# Properties predicted by machine learning for possibly hypothetical materials (not calculations)

Crystal  Symmetry  System  Functional  Remark  (+/0) level relative to the valence band maximum [eV]
stannite copper cadmium germanium sulfide  -  substitutional magnesium impurity at the copper site  ML-r2SCAN with HSE06 band edges  further charges may be stable  1.57
barium trisulfide (BaS$_3$)  P$\bar{4}$2$_1$m  substitutional gold impurity at the sulfur site  ML-HSE06 hybrid DFT  further charges may be stable  0.51
IrBiSe  P2$_1$3  substitutional fluorine impurity at the selenium site  ML-HSE06 hybrid DFT  further charges may be stable  1.06
rubidium tantalate (RbTaO$_3$)  C2/m  substitutional yttrium impurity at the tantalum site  ML-HSE06 hybrid DFT  further charges may be stable  1.11
C$_8$H$_9$NO$_6$  Pc  native carbon interstitial  ML-DD-RSH-CAM  further charges may be stable  3.48
PdCuRbF$_5$  Imma  fluorine monovacancy  ML-r2SCAN with HSE06 band edges  further charges may be stable  0.95
VCuS$_3$  Pnma  vanadium antisite on the copper site  ML-HSE06 hybrid DFT  further charges may be stable  0.69
Rb$_2$Se$_2$  P$\bar{6}$2m  substitutional arsenic impurity at the selenium site  ML-r2SCAN+rVV10 with HSE06 band edges  further charges may be stable  0.52
cuspidine-type Ga$_2$Nd$_4$O$_9$  -  oxygen monovacancy  ML-DD-RSH-CAM  further charges may be stable; 4f levels left out  5.25
BeZnSi2P4  I-4  Cu on Be's site  ML-r2SCAN with HSE06 band edges  further charges may be stable  0.16
TiSiOF$_6$  P2$_1$/c  fluorine monovacancy  ML-DD-RSH-CAM  further charges may be stable  6.35
PbCa$_4$S$_5$  C2/m  substitutional nitrogen impurity at the sulfur site  ML-HSE06 hybrid DFT  further charges may be stable  0.36
post-aragonite barium carbonate  -  interstitial hydrogen  ML-r2SCAN with HSE06 band edges  further charges may be stable  3.54
magnesium pyrovanadate (Mg$_2$V$_2$O$_7$)  P2$_1$/c  substitutional aluminum impurity at the magnesium site  ML-DD-RSH-CAM  further charges may be stable  4.27
CaGeS$_3$  R$\bar{3}$  native sulfur interstitial  ML-HSE06 hybrid DFT  further charges may be stable  0.74
ordered Sr$_{0.75}$Ca$_{0.25}$S  Cmmm  sulfur monovacancy  ML-r2SCAN with HSE06 band edges  further charges may be stable  2.91
rock-salt aluminum nitride  -  substitutional carbon impurity at the nitrogen site  ML-r2SCAN with HSE06 band edges  further charges may be stable  0.62
NpBi$_2$K$_3$S$_6$  C2/m  sulfur antisite on the neptunium site  ML-r2SCAN+rVV10 with HSE06 band edges  further charges may be stable  0.50
silver orthoborate (Ag$_3$BO$_3$)  R$\bar{3}$c  substitutional nitrogen impurity at the oxygen site  ML-r2SCAN with HSE06 band edges  further charges may be stable  0.28
SiMo2O8  C2/c  interstitial Li  ML-DD-RSH-CAM  further charges may be stable  4.18
Mg2TiO4  P4122  Al on Mg's site  ML-r2SCAN with HSE06 band edges  further charges may be stable  4.16
AgCsO  I4/mmm  substitutional barium impurity at the cesium site  ML-r2SCAN+rVV10 with HSE06 band edges  further charges may be stable  2.61
AgLaCdTe$_3$  P2$_1$/m  lanthanum antisite on the cadmium site  ML-r2SCAN+rVV10 with HSE06 band edges  further charges may be stable  1.36
cobalt trifluoride (CoF$_3$)  R$\bar{3}$c  substitutional sulfur impurity at the fluorine site  ML-r2SCAN with HSE06 band edges  further charges may be stable  2.32